Compound, Space group, Method, Result
RbSc3O5, Iba2, ML-r²SCAN+U and HSE06, electronic permittivity 3.5
tetragonal CuFSSr, P4/nmm, ML-HSE06, electronic permittivity 4.5
sillenite Bi12GeO20, -, ML-r²SCAN, electronic permittivity by r2SCAN 5.6
cubic O4S4SiV4, F-43m, ML-r²SCAN and PBEsol+U, electronic permittivity 10
tetragonal BeSb2Si, I-42d, ML-HSE06, electronic permittivity 11
Pa2AlAgHg2Se4S5, R3, ML-r²SCAN, electronic permittivity by r2SCAN 7.7
trigonal MoN3Sc, P31c, ML-r²SCAN, electronic permittivity by r2SCAN 12
orthorhombic Cd2HfO4, Pbam, ML-r²SCANh, electronic permittivity 4.4
trigonal LaNiO6Sn, P-31c, ML-r²SCAN, electronic permittivity 5.8
tetragonal Cs3F11LiV2, P42/nmc, ML-HSE06, electronic permittivity 2.3
CaCrCu5BiO11, C2/c, "ML-HSE06, on the structure from r²SCAN+U", electronic permittivity 6.8
monoclinic K5NpO6, C2/m, ML-r²SCAN, electronic permittivity by r2SCAN 3.1
monoclinic S3ScY, P21/m, ML-r²SCAN, electronic permittivity 6.3
rhombohedral Ba3Cd2P2Se2, R-3m, ML-r²SCAN, electronic permittivity by r2SCAN 7.1
tetragonal AtCaH, P4/mbm, ML-HSE06, electronic permittivity 4.7
monoclinic Al2K3N9Pa2Zr2, P21/c, ML-r²SCAN, electronic permittivity by r2SCAN 5.9
rhombohedral CdF5Fe, R3, ML-HSE06, electronic permittivity 2.3
orthorhombic BaMg2Se5Zn2, Imm2, ML-HSE06, electronic permittivity 5.2
CaYAgSe2Po, Cmcm, ML-HSE06, electronic permittivity 7.7
triclinic CoN7V2Y3, P1, ML-HSE06, electronic permittivity 7.9
orthorhombic ErKMo2O8, Pbcn, ML-r²SCAN, electronic permittivity by r2SCAN 3.3
tetragonal Pt2S3Sr, P41212, ML-r²SCAN, electronic permittivity by r2SCAN 8
triclinic HfO8S2, P1, ML-r²SCAN and r²SCAN+rVV10, electronic permittivity 2.8
rhombohedral GeMg18S13Se6, R-3, ML-r²SCAN, electronic permittivity by r2SCAN 5.8